Approximate values from a learned model for materials that may not exist:

## YOCl (space group R-3m)
ML-evGW0 results
estimated bandgap: 7.30 eV

## Tl3In4Ga3Cl6F18 (space group P-1)
ML-DFT-HSE06 results
estimated bandgap: 4.65 eV

## SrMgTiFe4Ge2O13 (space group Pc)
ML-G0W0 with spin-orbit coupling results
estimated bandgap: 1.67 eV

## NiWO4 (space group Cmcm)
ML-DFT-HSE06 results
estimated bandgap: 4.90 eV

## Fe16B15 (space group P4332)
ML-DFT-HSE06 results
estimated bandgap: 0.00 eV

## MgGaSbS (space group Pca21)
ML-DFT-HSE06 results
estimated bandgap: 1.85 eV

## Tl3Ga(BO3)4 (space group R32)
ML-DFT-HSE06 results
estimated bandgap: 2.40 eV

## Mg2SnS4 (space group P212121)
ML-DFT-HSE06 results
estimated bandgap: 3.05 eV

## Fr2AgTaTe4 (space group Fddd)
ML-DFT-HSE06 results
estimated bandgap: 2.13 eV

## Sc2GeSe5 (space group P1)
ML-DFT-HSE06 results
estimated bandgap: 1.48 eV

## PtPbTe (space group P4/nmm)
ML-DFT-HSE06 results
estimated bandgap: 0.00 eV

## Sb3AsS6 (space group R3m)
ML-DFT-HSE06 results
estimated bandgap: 0.88 eV

## Sc2NbGe2 (space group P4/mbm)
ML-DFT-HSE06 results
estimated bandgap: 0.00 eV

## MgUSe (space group C2/m)
ML-DFT-HSE06 results
estimated bandgap: 0.00 eV

## CuZnP4O12 (space group C2/c)
ML-DFT-HSE06 results
estimated bandgap: 4.39 eV

## CaP2O6 (space group Cc)
ML-DFT-HSE06 results
estimated bandgap: 7.63 eV

## Rb5PS4F2 (space group Amm2)
ML-DFT-HSE06 results
estimated bandgap: 3.78 eV

## Ta4CrMn3 (space group P4/mmm)
ML-DFT-HSE06 results
estimated bandgap: 0.00 eV

## Be5Si2N6 (space group C222)
ML-DFT-HSE06 results
estimated bandgap: 4.88 eV

## Ba2SrMoN4 (space group Fddd)
ML-DFT-HSE06 results
estimated bandgap: 2.57 eV

## La11AlGa20O48 (space group F222)
ML-DFT-HSE06 results
estimated bandgap: 4.84 eV

## SrLaAuSe3 (space group P21/m)
ML-DFT-HSE06 results
estimated bandgap: 0.85 eV

## Sr2AgO2F (space group R-3m)
ML-DFT-HSE06 results
estimated bandgap: 4.02 eV

## Cu2CdP8 (space group P21/c)
ML-DFT-HSE06 results
estimated bandgap: 1.29 eV